Properties predicted by machine learning for materials that may not exist:

Formula  Functional  Remark  Schottky barrier to the conduction band [eV]
fcc Cu(111) deposited on monoclinic SrAl4O7(100)  ML-r2SCAN+rVV10 with HSE06 band edges  this method failed a lab check  2.2
hexagonal Ti2InN(0001) deposited on monoclinic Al2Ge2O7(11-1)  ML-r2SCAN+rVV10 with HSE06 band edges  this method failed a lab check  0.8
hexagonal Zn(0001) deposited on orthorhombic AlInN2(110) [wurtzite (10-10)]  ML-r2SCAN+rVV10 with HSE06 band edges  this method failed a lab check  0.4
I-43d Y2C3(110) on P212121 GeF2(011)  ML-r2SCAN+rVV10 with HSE06 band edges  this method failed a lab check  1.9
face-centered cubic Ag(110) deposited on SiC(110) (F-43m)  ML-r2SCAN+rVV10 with HSE06 band edges  this method failed a lab check  0.6
monoclinic TiO(20-1) deposited on orthorhombic SrN6(011)  ML-r2SCAN+rVV10 with HSE06 band edges  this method failed a lab check  1.2
hexagonal VB2(10-12) deposited on rhombohedral NaYS2(10-14)  ML-r2SCAN+rVV10 with HSE06 band edges  this method failed a lab check  0.7
cubic TiC(100) deposited on rhombohedral B(10-11)  ML-r2SCAN+rVV10 with HSE06 band edges  this method failed a lab check  1.5
cubic NiAl(110) deposited on orthorhombic AlGaN2(100) [wurtzite (11-20)], coincidence cell 3  ML-r2SCAN+rVV10 with HSE06 band edges  this method failed a lab check  2.0
1T-PtTe2(0001) deposited on monoclinic Ta2O5(100)  ML-r2SCAN+rVV10 with HSE06 band edges  this method failed a lab check  0.6
tetragonal ZrS(001) deposited on monoclinic SrBi2O4(100)  ML-r2SCAN+rVV10 with HSE06 band edges  this method failed a lab check  0.8
orthorhombic BaPd(010) deposited on rhombohedral BiAlO3(11-20)  ML-r2SCAN+rVV10 with HSE06 band edges  this method failed a lab check  0.6
P-3m1 Ti2O(10-10) on Pnnm FeAs2(010)  ML-r2SCAN+rVV10 with HSE06 band edges  this method failed a lab check  0.4
rutile-type IrO2(110) deposited on tetragonal Na2HgO2(001)  ML-r2SCAN+rVV10 with HSE06 band edges  this method failed a lab check  2.0
tetragonal Nb5Te4(110) deposited on monoclinic Ta2O5(110), coincidence cell 3  ML-r2SCAN+rVV10 with HSE06 band edges  this method failed a lab check  1.0
hexagonal WN(10-10) deposited on wurtzite-stannite Cu2CdSiS4(010), coincidence cell 3  ML-r2SCAN+rVV10 with HSE06 band edges  this method failed a lab check  1.4
Cmcm CaAg(001) on Pnma BaBr2(001)  ML-r2SCAN+rVV10 with HSE06 band edges  this method failed a lab check  0.9
rhombohedral Ni3C(01-12) deposited on tetragonal Ba2OTe(001), coincidence cell 2  ML-r2SCAN+rVV10 with HSE06 band edges  this method failed a lab check  0.4
fluorite-type DyH2(111) deposited on cubic SrF2(111), coincidence cell 2  ML-r2SCAN+rVV10 with HSE06 band edges  this method failed a lab check; 4f levels left out  1.6
orthorhombic Ru4Si3(001) deposited on antifluorite K2Te(111)  ML-r2SCAN+rVV10 with HSE06 band edges  this method failed a lab check  0.6
hexagonal MoP(10-11) deposited on rock-salt NiO(100)  ML-r2SCAN+rVV10 with HSE06 band edges  this method failed a lab check  2.5
ζ-Fe2N-type W2C(010) deposited on tetragonal Si3Ge(112) [diamond structure (110)]  ML-r2SCAN+rVV10 with HSE06 band edges  this method failed a lab check  0.5
face-centered cubic Pd(100) deposited on orthorhombic SiSe2(010)  ML-r2SCAN+rVV10 with HSE06 band edges  this method failed a lab check  1.1
I4/mmm TiH2(101) on P-3m1 CaMg2As2(0001)  ML-r2SCAN+rVV10 with HSE06 band edges  this method failed a lab check  0.9
α-Ta(100) deposited on trigonal InSiTe3(0001)  ML-r2SCAN+rVV10 with HSE06 band edges  this method failed a lab check  0.2
α-Th(111) deposited on InSe(0001) (P-6m2)  ML-r2SCAN+rVV10 with HSE06 band edges  this method failed a lab check  0.7
cubic Ca(111) deposited on cubic GaN(110)  ML-r2SCAN+rVV10 with HSE06 band edges  this method failed a lab check  1.0
face-centered cubic Ag(100) deposited on monoclinic HfS3(001), coincidence cell 2  ML-r2SCAN+rVV10 with HSE06 band edges  this method failed a lab check  0.2
face-centered cubic Ag(111) deposited on tetragonal CuGaTe2(103)  ML-r2SCAN+rVV10 with HSE06 band edges  this method failed a lab check  0.8
CaF2-type NiSi2(110) deposited on monoclinic Sc2Si2O7(110)  ML-r2SCAN+rVV10 with HSE06 band edges  this method failed a lab check  1.8
hexagonal V2AlC(0001) deposited on tetragonal Zr3GeO8(001)  ML-r2SCAN+rVV10 with HSE06 band edges  this method failed a lab check  1.2
tetragonal MoO2(100) deposited on tetragonal Ba4As2O(110)  ML-r2SCAN+rVV10 with HSE06 band edges  this method failed a lab check  1.3